Machine-learning estimates, not calculations

Task: estimate the estimated r²SCAN+rVV10 result for hexagonal Ta2GaC (0001) on a cubic Cu3Au (111) substrate.
Answer: interfacial work of separation 4.23 J/m²

Task: estimate the estimated r²SCAN+rVV10 result for Cmcm Sr2Ta2O7(010) on R-3m CuAlO2(01-12).
Answer: interfacial work of separation 0.83 J/m²

Q: What does estimated r²SCAN+rVV10 give for cubic LaTe (100) on a hexagonal NbN (10-10) substrate?
A: The interfacial work of separation is 2.03 J/m².

Q: What does estimated r²SCAN+rVV10 give for cubic LaN (100) on a cubic ZnS (100) substrate?
A: The interfacial work of separation is 1.55 J/m².

Q: What does estimated r²SCAN+rVV10 give for Pm-3m TbMg(111) on Fm-3m Au(111)?
A: The interfacial work of separation is 3.06 J/m².

Task: estimate the estimated r²SCAN+rVV10 result for Fm-3m TiN(100) on Pnma SrGd2O4(100) (remark: this method failed a lab check: work of separation).
Answer: interfacial work of separation 0.7 J/m²

Q: What does estimated r²SCAN+rVV10 give for tetragonal SrZnF4 (001) on a rhombohedral NaYS2 (10-14) substrate?
A: The interfacial work of separation is 1.05 J/m².

Q: What does estimated r²SCAN+rVV10 give for tetragonal ZrO2 (101) on an orthorhombic FeSe2 (010) substrate?
A: The interfacial work of separation is 0.49 J/m².